compound	symmetry	method	estimated bandgap energy [eV]
AuOBr	Pnma	ML-G0W0 with spin-orbit coupling	2.01
orthorhombic Ru2Sn8ScC3Se	C222, no. 21	ML-HSE	0.00
BaAg7ZnV7F48	Cm	ML-HSE	1.08
orthorhombic UPtBaS3	Cmcm, no. 63	ML-HSE	0.96
Ru2SeTeBr2	R3	ML-HSE	1.19
rhombohedral ordered GeSe0.5S1.5	R-3m, no. 166	ML-HSE	0.94
orthorhombic MgSeO4 (magnesium selenate)	Cmcm, no. 63	ML-HSE	5.34
RhPS	Pca21	ML-GW (G0W0 from r²SCAN)	1.98
Na5CrBr2Cl6	Cmmm	ML-HSE	3.70
Sr2CaSi3O9	P21/c	ML-GW (G0W0 from r²SCAN)	7.86
monoclinic C2H9Ag2N2S3Sb	Pc, no. 7	ML-HSE	3.11
tetragonal AuCa2LiN2	P42/mnm, no. 136	ML-HSE	1.71
monoclinic MgCuBS3	Cc, no. 9	ML-DD-RSH-CAM with spin-orbit coupling	3.69
trigonal RuMn2Te6	P-31m, no. 162	ML-HSEsol	0.00
monoclinic CoNb2O6 (cobalt niobate)	C2/m, no. 12	ML-HSE	3.65
tetragonal Rb2O (rubidium oxide)	P42/mnm, no. 136	ML-HSE	1.75
triclinic AlO2	P1, no. 1	ML-HSE	5.07
triclinic Tl6AlMn2Si3Te12	P1, no. 1	ML-HSE	1.47
SrAgTeF	P4/nmm	ML-G0W0 with spin-orbit coupling	2.50
trigonal Ca9Te4Se5	P-3, no. 147	ML-HSE	2.47
C14H20N2O3S	P-1	ML-HSE	4.42
orthorhombic Ti7Hf11N24	Amm2, no. 38	ML-HSE	0.78
Cd4SiSn3As4P4	I212121	ML-HSE06+D3	1.00
rhombohedral Lu2Se2S	R-3m, no. 166	ML-HSE	2.20